At the ML-r2SCAN+rVV10 level, SrGa₂Te₄ [No. 1] shows a theoretical density of 5.20 g/cm³. According to ML-DFT (r2SCAN), Hf₃Cu₂Mg₃ [No. 189] has a dip reflectivity R_dip of 53.6 %. According to ML-DFT (r2SCAN), Hf₃VP₄ [No. 156] has an AU of 0.61. At the ML-r2SCAN+rVV10 level, neutral V_S in ordered Ge₀.₇₅Si₀.₂₅S₂ [No. 111] shows a vacancy-induced Δμ_tot of -0.007 Bohr magnetons.